These calculated values have been blurred a little, so none is exact

α-Al2O3 [R-3c], Cl on O's site next to Ga on Al's site | approximate HSE | (+/−) thermodynamic transition level above the valence band edge 7.37 eV
GaAs [F-43m], B migration by the vacancy mechanism, zinc-blende, on Ga's site, paired with a vacancy of Ga, charge -3 | approximate r²SCAN | 3D migration barrier 3.31 eV